Learned estimates of DFT results for known or invented materials (not calculations)

ML-r2SCAN+rVV10 with HSE06 band edges run on Co(0001)/YOF(0001) (rhombohedral oxyfluoride type) interface finished: electron barrier = 3.08 eV
ML-HSE06 run on C6H4N3LiO3S (P21/c, #14) finished: predicted band gap = 4.28 eV
ML-r²SCAN run on (105)-oriented Ta2Ni3 surface (I4/mmm, #139) finished: surface energy = 2.50 J/m2
ML-r2SCAN with HSE06's shift run on a-Ge13As15Te72 (remark: a learned potential made the glass; this method failed a lab check) finished: predicted Tauc gap = 0.65 eV